At the ML-r²SCAN+U level, F6MgSnV [No. 163] (remark: without LO-TO splitting) shows a highest optical phonon frequency at Γ of 475 1/cm.
At the ML-r²SCAN level, BaBeCdS4Zn [No. 2] (remark: without LO-TO splitting) shows a highest optical phonon frequency at Γ of 531 1/cm.
According to ML-r²SCAN+U, O4V2Zn [No. 88] (remark: without LO-TO splitting) has a highest optical phonon frequency at Γ of 666 1/cm.
At the ML-r²SCANh level, La2N4OSi2 [No. 4] (remark: without LO-TO splitting) shows a highest optical phonon frequency at Γ of 987 1/cm.
According to ML-r²SCAN, Bi3SbC6S18 [I213] (remark: without LO-TO splitting) has a highest optical phonon frequency at Γ of 1139 1/cm.
According to ML-r²SCAN, Th3HfO8 [P21/c] (remark: without LO-TO splitting) has a highest optical phonon frequency at Γ of 687 1/cm.
At the ML-r²SCAN level, AlPd2Pt [No. 11] (remark: without LO-TO splitting) shows a highest optical phonon frequency at Γ of 305 1/cm.
At the ML-r²SCAN level, CoFe9Mn3 [No. 1] (remark: without LO-TO splitting) shows a highest optical phonon frequency at Γ of 311 1/cm.